Approximate values from a learned model for possibly hypothetical materials

## C12H8CaN6Te5 (P-1)
ML-r2SCAN+rVV10 results
electron effective mass: 1.80 electron masses

## ordered Sr2InBiSe3.75S1.25 (P212121)
ML-r2SCAN+rVV10 results
electron effective mass: 0.50 electron masses

## C11H11NO3 (P-1)
ML-r2SCAN+rVV10 results
electron effective mass: 6.4 electron masses

## Li7CuF8 (P3m1)
ML-r2SCAN+rVV10 results
electron effective mass: 0.77 electron masses

## Be3HSe2ClO (Pmc21)
ML-r2SCAN+rVV10 results
electron effective mass: 0.46 electron masses

## KCsMoS4 (P21/m)
ML-r2SCAN+rVV10 results
electron effective mass: 1.67 electron masses

## Mg6TiNi5Ag2O15 (P31)
ML-r2SCAN+U results
electron effective mass: 2.51 electron masses

## HfPt2TeO9 (C2/c)
ML-r2SCAN+U results
electron effective mass: 1.04 electron masses

## Bi2ZnPdO6 (R3)
ML-r2SCAN meta-GGA results
electron effective mass: 0.77 electron masses

## Al5Sn3Pb3F33 (C2/c)
ML-r2SCAN meta-GGA results
electron effective mass: 1.85 electron masses

## ZnBeS2 (Pmc21)
ML-r2SCAN, without spin-orbit coupling, over all directions results
electron effective mass: 0.45 electron masses

## C14H12Br2S3 (P21212)
ML-r2SCAN+rVV10 results
electron effective mass: 5.1 electron masses

## MoO2At2 (Pnma)
ML-r2SCAN meta-GGA results
electron effective mass: 0.93 electron masses

## Rb2KLuCl6 (Fm-3m)
ML-r2SCAN+rVV10 results
electron effective mass: 0.44 electron masses

## C12F12P4O3 (P1)
ML-r2SCAN+rVV10 results
electron effective mass: 5.2 electron masses

## BaLaCuSe2S (Cmcm)
ML-r2SCAN meta-GGA results
electron effective mass: 0.62 electron masses